# ML estimates for real and hypothetical materials

Calculations on the Fm$\bar{3}$m LiCl(100)/Ia$\bar{3}$ Sc$_{2}$O$_{3}$(100) heterojunction with ML-r2SCAN+rVV10 with HSE06 band edges yield a valence band step from Sc$_{2}$O$_{3}$ to LiCl of -0.57 eV.

Calculations on the F$\bar{4}$3m InP(110)/P$\bar{3}$m1 HfS$_{2}$(0001) heterojunction with ML-r2SCAN+rVV10 with HSE06 band edges yield a valence band step from HfS$_{2}$ to InP of 1.14 eV.

Calculations on the F$\bar{4}$3m CuI(110)/Fd$\bar{3}$m MgAl$_{2}$O$_{4}$(100) heterojunction with ML-r2SCAN+rVV10 with HSE06 band edges yield a valence band step from MgAl$_{2}$O$_{4}$ to CuI of 3.72 eV.

Calculations on the Fd$\bar{3}$m MgAl$_{2}$O$_{4}$(100)/P$\bar{4}$m2 InGaAs$_{2}$(001) [zincblende (100)] heterojunction with ML-r2SCAN+rVV10 with HSE06 band edges yield a valence band step from InGaAs$_{2}$ to MgAl$_{2}$O$_{4}$ of -3.95 eV.

With ML-r2SCAN+rVV10 with HSE06 band edges, we obtain for the P$\bar{1}$ Te$_{3}$SeO$_{8}$(001)/Pnma CaSnO$_{3}$(001) heterojunction, lattice match 4 a valence band step from CaSnO$_{3}$ to Te$_{3}$SeO$_{8}$ of 0.76 eV.

Calculations on the P4/nmm BaHBr(001)/Pbca ZnAs(010) heterojunction with ML-r2SCAN+rVV10 with HSE06 band edges yield a valence band step from ZnAs to BaHBr of -1.77 eV.

With ML-r2SCAN+rVV10 with HSE06 band edges, we obtain for the P$\bar{3}$m1 MgCl$_{2}$(0001)/I$\bar{4}$2d CuInSe$_{2}$(110) heterojunction a valence band step from CuInSe$_{2}$ to MgCl$_{2}$ of -3.52 eV.

With ML-r2SCAN+rVV10 with HSE06 band edges, we obtain for the P$\bar{3}$m1 Hf$_{2}$N$_{2}$S(0001)/R$\bar{3}$m Sr$_{3}$P$_{2}$O$_{8}$(01$\bar{1}$2) heterojunction a valence band step from Sr$_{3}$P$_{2}$O$_{8}$ to Hf$_{2}$N$_{2}$S of 2.86 eV.

With ML-r2SCAN+rVV10 with HSE06 band edges, we obtain for I-42d ZnSnSb2(101) on P42/mnm SnO2(100) a valence band step from SnO$_{2}$ to ZnSnSb$_{2}$ of 3.47 eV.

With ML-r2SCAN+rVV10 with HSE06 band edges, we obtain for the P4$_{2}$/nmc ZrO$_{2}$(001)/I$\bar{4}$2d CaGeN$_{2}$(001) heterojunction a valence band step from CaGeN$_{2}$ to ZrO$_{2}$ of -2.05 eV.

Calculations on the R$\bar{3}$ ZnSnF$_{6}$(01$\bar{1}$2)/F$\bar{4}$3m CdS(100) heterojunction with ML-r2SCAN+rVV10 with HSE06 band edges yield a valence band step from CdS to ZnSnF$_{6}$ of -4.18 eV.

With ML-r2SCAN+rVV10 with HSE06 band edges, we obtain for the Fm$\bar{3}$m ZrO$_{2}$(110)/P2/c MgWO$_{4}$(010) heterojunction a valence band step from MgWO$_{4}$ to ZrO$_{2}$ of 1.13 eV.

Calculations on P43212 SiO2(001) on C2/m Ga4GeO8(20-1) with ML-r2SCAN+rVV10 with HSE06 band edges yield a valence band step from Ga$_{4}$GeO$_{8}$ to SiO$_{2}$ of -0.51 eV.

With ML-r2SCAN+rVV10 with HSE06 band edges, we obtain for Fm-3m SrS(100) on I-42d AgInTe2(001) a valence band step from AgInTe$_{2}$ to SrS of -0.72 eV.

Calculations on the P4$_{2}$/mnm TiO$_{2}$(100)/I$\bar{4}$2d CdSnP$_{2}$(100) heterojunction with ML-r2SCAN+rVV10 with HSE06 band edges yield a valence band step from CdSnP$_{2}$ to TiO$_{2}$ of -2.36 eV.

With ML-r2SCAN+rVV10 with HSE06 band edges, we obtain for Pnnm FeSe2(101) on Pm-3m BaSnO3(100) a valence band step from BaSnO$_{3}$ to FeSe$_{2}$ of 1.04 eV.

Calculations on Fm-3m BaF2(110) on Pbca ZnAs(001) with ML-r2SCAN+rVV10 with HSE06 band edges yield a valence band step from ZnAs to BaF$_{2}$ of -5.14 eV.

With ML-r2SCAN+rVV10 with HSE06 band edges, we obtain for the P$\bar{3}$m1 La$_{2}$O$_{3}$(0001)/Pmc2$_{1}$ AlGaN$_{2}$(100) [wurtzite (11-20)] heterojunction, lattice match 2 a valence band step from AlGaN$_{2}$ to La$_{2}$O$_{3}$ of -1.15 eV.

With ML-r2SCAN+rVV10 with HSE06 band edges, we obtain for the Fm$\bar{3}$m Ar(100)/I4/mmm Sr$_{2}$TiO$_{4}$(001) heterojunction a valence band step from Sr$_{2}$TiO$_{4}$ to Ar of -6.17 eV.

With ML-r2SCAN+rVV10 with HSE06 band edges, we obtain for Pnma Bi2S3(100) on F-43m ZnS(110), fit 2 a valence band step from ZnS to Bi$_{2}$S$_{3}$ of -0.18 eV.

With ML-r2SCAN+rVV10 with HSE06 band edges, we obtain for the Pnma LaAsTe(001)/P$\bar{4}$m2 AlGaAs$_{2}$(112) [zincblende (110)] heterojunction a valence band step from AlGaAs$_{2}$ to LaAsTe of 0.55 eV.

Calculations on the I4$_{1}$/amd YVO$_{4}$(100)/R$\bar{3}$m RbHoSe$_{2}$(10$\bar{1}$4) heterojunction with ML-r2SCAN+rVV10 with HSE06 band edges (remark: 4f levels left out) yield a valence band step from RbHoSe$_{2}$ to YVO$_{4}$ of -3.42 eV.

With ML-r2SCAN+rVV10 with HSE06 band edges, we obtain for the Pnma SrSnO$_{3}$(001)/I4/mmm Ca$_{4}$Sb$_{2}$O(001) heterojunction a valence band step from Ca$_{4}$Sb$_{2}$O to SrSnO$_{3}$ of -3.54 eV.

With ML-r2SCAN+rVV10 with HSE06 band edges, we obtain for the F$\bar{4}$3m InP(111)A/P6$_{3}$/mmc MoTe$_{2}$(0001) heterojunction a valence band step from MoTe$_{2}$ to InP of 0.39 eV.